Neural-network predictions for known or invented materials

- barium oxide (BaO) (P6_3/mmc): ML-r2SCAN, quasi-harmonic to first order average linear CTE at room temperature (r2SCAN) 16 ppm/°C
- crystalline NbPd–hafnium oxide interface: ML-r2SCAN (remark: a learned potential made the glass) work of adhesion Wad for rigid separation 2.9 J/m2
- As2 Mn1 O6 (P2_1/c): ML-r2SCAN estimated E_gap 2.2 eV
- InGeSb (Pmn21): ML-r2SCAN+rVV10 formation energy 0.0 eV per atom
- non-crystalline Si-Al-Ba-O-N (cation ratio Si:Al:Ba = 56:28:16, N/(N+O) = 0.4): ML-r2SCAN+rVV10 (remark: a learned potential made the glass) density (d) 3.4 g/cm^3
- PtSi3As2 (P1), Te on As's site, in the growth that favours it most: ML-r2SCAN with HSE06 band edges (remark: further charges may be stable) formation energy with the Fermi level at midgap 0.7 eV
- La1 Pd3 Y1 (Cmcm): ML-r2SCAN bulk modulus B0 90 GPa
- ScH2 on AlGaN2(0001): ML-r2SCAN with HSE06 band edges (remark: this method failed a lab check) electron Schottky barrier 1.1 eV
- chromium niobate (CrNbO4) (I4_1md), at T = 300 K: ML-r2SCAN+U kL (no isotope scattering) 10 W/m-K
- titanium (0001) on top of aluminum fluoride (01−12): ML-r2SCAN+rVV10 with HSE06 band edges electron Schottky barrier 2.9 eV
- Al2 O5 Sn1 Zn1 (I4mm): ML-r2SCAN+rVV10 CBM effective mass 0.6 m_0
- non-crystalline SiKPNaOx (Si:K:P:Na = 47:39:8:6): ML-r2SCAN+rVV10 (remark: a learned potential made the glass) Young's modulus of elasticity 34 GPa
- Cu1 In1 S3 Zr1 (P4/m), Sn_In center: an ML model of the study of a defect (r2SCAN+rVV10, against HSE06's band edges, with one trapped carrier's self-interaction removed) (remark: further charges may be stable) E_f(defect) at EF = (EV + EC)/2 for the most favorable chemical potentials 0.3 eV
- Al2 Mn3 Si4 (I4/mmm), (0 0 1) face: ML-RPBE CO adsorption energy using the revised PBE functional of Hammer, Hansen and Nørskov -1.2 eV
- Hf1 N2 Zn1 (R-3m), (10-14) face, from the bulk band edges: ML-HSE06 ionization energy 4.8 eV
- Ba1 Cu2 Dy6 Mg2 S17 Ti2 (P2_1): ML-r2SCAN CBM effective mass 3 m_0
- junction between β-AlGaO3 and β-(Al0.75Ga0.25)2O3 on β-Al0.25Ga1.75O3(−201): an ML model of a dielectric-dependent hybrid + spin-orbit coupling (remark: this method failed a lab check) conduction band offset (β-Al1.5Ga0.5O3 relative to β-AlGaO3) 0.4 eV
- Cd2 Cu1 O3 (P-3m1): ML-r2SCAN r2SCAN-BTE orientationally averaged lattice thermal conductivity at room temperature in the isotopically pure limit 7 W/m-K
- Ge1 O6 Se2 (P2_1/c), Se_i center: ML-r2SCAN with HSE06 band edges (remark: further charges may be stable) trap level Et − Ev (+1/0) 2.7 eV
- Pd13Te3 (100) [Fd-3m] contact on platinum diphosphide (100) [Pa-3]: ML-r2SCAN+rVV10 with HSE06 band edges (remark: this method failed a lab check) electron Schottky barrier 1.0 eV
- Mn1 Sn2 Y6 (P-62m), (20-21) face: an ML model of the study of adsorption in HSE06+D4 (starting from r2SCAN's structures) ΔE_H* (HSE06+D4) -1.3 eV
- Sr6CaSi(BO3)6 (R-3): ML-r2SCAN direction-averaged coefficient of linear thermal expansion (CLTE) at room temperature 11 ppm/°C
- Ge2ZrO6 (P21/c): ML-r2SCAN (remark: without LO-TO splitting) highest phonon wavenumber at q = 0 (without LO–TO splitting) 928 cm-1
- Ba1 Be3 N4 Zn2 (P-3m1): ML-r2SCAN formation energy -0.7 eV per atom